Estimated by a model fitted to DFT

| Compound | Theory | Work of separation [J/m²] |
|---|---|---|
| BiCuS2(001) with a hexagonal ZnS(10-10) overlayer | ML-r²SCAN+rVV10 | 0.59 |